Formula, Symmetry, Functional, Charge-current spin polarization Pj [%]
hexagonal Zr4CuGaC2, P-6m2, ML-r2SCAN, 4
tetragonal Zr5Mn2Ba, I4/mcm, ML-r2SCAN, 12
hexagonal Sc2Mn3Ir, P63/mmc, ML-r2SCAN, 9
MoY2Ni, P4/mmm, ML-r2SCAN, 2
orthorhombic HfCu6Zn6, Immm, ML-r2SCAN, 1
orthorhombic La7Ir2As2, Imm2, ML-r2SCAN, 5
monoclinic Co4Pd, C2/c, ML-r2SCAN+rVV10, 66
orthorhombic ZrCrAl2, Amm2, ML-r2SCAN, -4
tetragonal TiMnFe2Os2W2C4, I4/mmm, ML-r2SCAN, -6
orthorhombic ScVMn, Imma, ML-r2SCAN, 15
trigonal Hf3GaFe5Co15, P-3m1, ML-r2SCAN, 68
monoclinic Fe2V8As, C2/m, ML-r2SCAN, -4
Nb2Ni4Ir18Ru9, P3, ML-r2SCAN, -4
Ti5MoFe4, P4/mmm, ML-r2SCAN, -3
orthorhombic Ta3Co5, Amm2, ML-r2SCAN, 20
Ni7AgPt3, P1, ML-r2SCAN, 56
trigonal HfV6ZnCo5Ni18, P312, ML-r2SCAN, 10
tetragonal SrReON2, I-4m2, ML-r2SCAN, 9
cubic CuPt4Se8, F-43m, ML-r2SCAN, 27
orthorhombic CaMgSc2Mn2In2, Fmmm, ML-r2SCAN+rVV10, 25
monoclinic Sc5CoPd4, C2/c, ML-r2SCAN, 24
orthorhombic Sc26Al2In6Ir3Ru2, Immm, ML-r2SCAN, 0
hexagonal MgZn11CuPd11, P-62m, ML-r2SCAN, 21
tetragonal Ta4Cr3Al, P4/mmm, ML-r2SCAN, -20